Estimates from a network trained on simulations for possibly hypothetical materials (not simulated directly):

compound & symmetry & case & functional & result \\
\hline
monoclinic MnAsSe & #14 & - & ML-r²SCAN & E_b (electron polaron) 17 meV \\
orthorhombic SrPaB2O6 & #38 & - & ML-r²SCAN & sub-bandgap reflectance 0.094 \\
K6Sn3Ge3Sb2P24 & P3m1 & - & ML-r2SCAN+rVV10 shifted to the HSE06 gap & direct absorption onset at α = 1 μm⁻¹ 1.96 eV \\
orthorhombic BiAu2Ag5 & #47 & - & ML-r²SCAN & minimum unscreened ħω_p over polarizations 5.84 eV \\
monoclinic RhNi2V2 & #12 & - & ML-r²SCAN & reflectivity (650 nm) 64.0 % \\
triclinic In2Th3K6Sb8 & #2 & 300 K & ML-r2SCAN+rVV10 & median phonon lifetime (heat-carrying modes) 15.7 ps \\
trigonal Pt3Cr2Al6BeY2 & #156 & - & ML-r²SCAN & μ_0M_s 0.006 T \\
orthorhombic Ni14SiZn & #38 & - & ML-r²SCAN & spin polarization P at the Fermi energy -69 % \\
monoclinic Cd8Ge4As2RhI15 & #12 & - & ML-r2SCAN+rVV10 shifted to the HSE06 gap & long-wavelength refractive-index anisotropy 0.145 \\
Ca7Zr2In4Au2 & P2/m & - & ML-r²SCAN & imaginary part of the interband dielectric function at 0.5 eV 59 \\
CsBeVS3 & Cmcm & - & ML-r²SCAN & μ_0M_s 0.060 T \\
orthorhombic Ti3CuGd2O10 & #21 & - & ML-r2SCAN shifted to the HSE06 gap & direct absorption onset at α = 1 μm⁻¹ 3.85 eV \\